{"compound": "K3TlIr2F12", "space_group": "P-1", "system": "(-111) surface", "method": "ML-DFT-r2SCAN", "VBM depth below vacuum [eV]": 5.66}
{"compound": "MgB7(001)/LaMg2(111) junction", "method": "ML-r²SCAN+rVV10", "remark": "this method failed a lab check", "work of interfacial separation [J m⁻²]": 2.77}
{"compound": "AlAs3CdGe", "space_group": "No. 4", "system": "(1 0 -2) surface plane", "method": "ML-DFT-r2SCAN", "VBM depth below vacuum [eV]": 5.27}
{"compound": "BaUS3", "space_group": "Cc", "method": "ML-DFT-r2SCAN", "effective mass of electrons [m0]": 5.3}
{"compound": "BaSn(LuO3)2", "space_group": "R-3", "method": "ML-DFT-r2SCAN", "remark": "without LO-TO splitting", "highest-frequency Γ mode without LO–TO splitting [cm^-1]": 635}
{"compound": "amorphous Si63La29Al8 oxynitride with 16% N", "method": "ML-DFT-HSE06", "remark": "a learned potential made the glass", "estimated electronic band gap taking tail states into account [eV]": 4.74}
{"compound": "AcErO9S3", "space_group": "No. 148", "system": "(01-12) surface plane", "method": "ML-DFT-r2SCAN", "surface energy [J m⁻²]": 0.43}
{"compound": "Ga2GeSe", "space_group": "I-42d", "method": "ML-DFT-HSE06", "clamped-ion dielectric permittivity ε(∞)": 11.3}